Values estimated by a neural network for real and hypothetical materials (not simulated directly):

With ML-r²SCAN, we obtain for a (110)-oriented surface of triclinic Mg3ScN3 in P1 (from the bulk band edges) an E_vac − E_VBM of 3.90 eV.